# Neural-network predictions for real and hypothetical materials (not simulated directly)

AlTcCo₂ (P4/mmm, #123) | ML-r2SCAN | E_f: -0.21 eV atom⁻¹